Estimates from a network trained on simulations for real and hypothetical materials

compound; symmetry; case; functional; remark; result
AlGeTe3; C2/m; -; ML-HSE06; -; estimated band gap 1.26 eV
Ag2HgS4Sn; I-4; (110) face; an ML model of the study of adsorption in HSE06+D4 (starting from r²SCAN+rVV10's structures); -; adsorption energy of O by HSE06+D4 2.19 eV
strontium zincate; P63/mmc; -; ML-r2SCAN; -; electronic permittivity by r2SCAN 3.44
Cd2OTe; I-42d; (101) face; ML-r2SCAN; -; surface energy 0.40 J/m²
CsN4ReSi; P-3m1; -; ML-PBEsol; -; static dielectric constant 8.1
Cr3CuO10; P-4m2; (001) face; ML-r²SCAN+rVV10; -; surface energy 0.20 J/m²
ThSi2N4; P-3m1; -; ML-HSE06; -; estimated band gap 2.95 eV
ML HfS2 on a Nb (110) electrode; -; -; ML-r²SCAN+rVV10 with HSE06 band edges; this method failed a lab check; electron barrier 0.44 eV
amorphous Co55Al35Hf10; -; -; ML-r2SCAN; a learned potential made the glass; density 7.66 g/cm³
GaN (000-1) covered by WGe2; -; -; ML-r²SCAN with HSE06 band edges; this method failed a lab check; electron barrier 0.54 eV
amorphous Hf64Zr23Ba13 oxide; -; -; ML-r²SCAN with HSE06's shift; "a learned potential made the glass; this method failed a lab check"; estimated Tauc gap 5.38 eV
orthorhombic KNbO3 (100)/cubic InP (100) interface; -; -; ML-r²SCAN+rVV10 with HSE06 band edges; -; valence offset (film less substrate) -2.71 eV
Ca4MgCdSe6; Cmmm; temperature: 300; ML-r2SCAN; -; mean lattice thermal conductivity with one isotope of each element at 300 K by the Boltzmann equation in r2SCAN 3.5 W/(m K)
AlS2Tl; I4/mcm; -; ML-r²SCAN+rVV10; -; mean electron effective mass 0.34 electron masses
crystalline AuTaC2 deposited on a-HfO2, with 2 O/nm² at the interface; -; -; ML-r2SCAN; "a learned potential made the glass; this method failed a lab check"; effective work function 4.88 eV
Cd4Na6S5Se4Te; C2; -; ML-HSE06; -; estimated band gap 1.93 eV
B4CuO10Tm2; P21/c; (11-1) face; ML-r2SCAN; 4f levels left out; ionization potential 6.02 eV
solid solution of fluorine in titanium at a temperature of 700 K; -; -; ML-r2SCAN; -; free energy of segregation to grain boundaries -0.16 eV
Ba3In4O9; R-3; temperature: 300; ML-r2SCAN; -; mean lattice thermal conductivity with one isotope of each element at 300 K by the Boltzmann equation in r2SCAN 1.90 W/(m K)
CaCuZn; Pnma; -; ML-r2SCAN; -; mean linear thermal expansion at 300 K 18.7 ppm/K
indium monoarsenide; F-43m; zirconium-on-indium substitution (ZrIn); ML-DD-RSH-CAM; further charges may be stable; transition level above valence band (+1/0) 0.47 eV
SrHfO3/CaTi0.5Zr0.5O3 grown on KNbO3(001); -; -; an ML model of a dielectric-dependent hybrid + spin-orbit coupling; this method failed a lab check; electron barrier from the first layer into the second -1.37 eV
CoInLaO5; Cc; -; ML-PBEsol+U; -; static dielectric constant 21.7
Cd2MgPd3Se7Sr; Pba2; -; ML-r²SCAN+rVV10; -; formation energy -0.85 eV per atom
Pnma NdScO3(100) on F-43m AlAs(100), fit 2; -; -; ML-r²SCAN+rVV10 with HSE06 band edges; 4f levels left out; valence offset (film less substrate) -2.94 eV
CMo3Sb2; Cmmm; -; ML-r2SCAN; -; bulk modulus 95 GPa
amorphous Ge16Te47Se37; -; -; ML-r²SCAN+rVV10; a learned potential made the glass; density 4.97 g/cm³
Li7NaS4Se4Zn4; P3m1; -; ML-r2SCAN; -; mean electron effective mass 0.260 electron masses
Cu2Fe2Ir5; C2/m; -; ML-r2SCAN; -; bulk modulus 257 GPa
CoTi deposited on a-ZrO2, with 2 O/nm² at the interface; -; -; ML-r2SCAN; a learned potential made the glass; unrelaxed work of separation 3.96 J/m²
Ag3Al4CuS8; P1; -; ML-r2SCAN; -; bulk modulus 73 GPa
rhombohedral Bi2Te2Se (0001)/rhombohedral GaGeTe (0001) interface; -; -; ML-r²SCAN+rVV10 with HSE06 band edges; -; valence offset (film less substrate) -0.64 eV